{"formula": "Ba3Ge4Ti2", "sg": "C2/m", "xc": "ML-r2SCAN+rVV10", "predicted bandgap energy [eV]": 0.00}
{"formula": "BiCr2W20(110)", "sg": "Fd-3m", "xc": "ML-DFT (r2SCAN)", "vacuum work function [eV]": 4.61}
{"formula": "Fm-3m Cu(111) on I4/m Ti4O5(001)", "xc": "ML-r2SCAN+rVV10", "remark": "this method failed a lab check", "work of separation W_sep [J/m^2]": 1.86}
{"formula": "Mg5Ga2 on BeTe(001)", "xc": "ML-r2SCAN with HSE06 band edges", "remark": "this method failed a lab check", "electron barrier height [eV]": 1.34}
{"formula": "Ba2LuN", "sg": "P63/mmc", "xc": "ML-DFT (r2SCAN)", "ρ(300 K) [μΩ-cm]": 54}
{"formula": "ErZn2In2Ge2OsPt4", "sg": "Pmm2", "xc": "ML-DFT (r2SCAN)", "G [GPa]": 51}
{"formula": "glassy SiO2-Al2O3-CaO (molar ratio 72.9:17.6:9.4)", "xc": "ML-r2SCAN+rVV10", "remark": "a learned potential made the glass", "Young's modulus [GPa]": 76}
{"formula": "interface of Sr0.5Pb0.5Sn0.75Ti0.25O3 with La0.5Bi0.5In0.5Lu0.5O3, strained to LaScO3 (001)", "xc": "an ML model of a dielectric-dependent hybrid with spin–orbit coupling", "remark": "this method failed a lab check", "CBM of the second layer relative to the first layer [eV]": 0.44}